Estimates for ideal, clean interfaces

| Crystal | Method | Remark | Work of separation [J/m²] |
|---|---|---|---|
| V2C (110)/Ce (111) interface | ML-estimated r²SCAN+rVV10 | this method has passed no lab check, and failed one on pairs that react | 3.31 |
| CrB-type NiB (111)/bcc W (110) stack | ML-estimated r²SCAN+rVV10 | - | 4.84 |
| rhombohedral RbLuO2 (0001)/palmierite-type Sr3V2O8 (0001) stack | ML-estimated r²SCAN+rVV10 | - | 0.56 |
| B2 TbMg (110)/tetragonal SrHCl (001) stack | ML-estimated r²SCAN+rVV10 | this method failed a lab check: work of separation | 0.46 |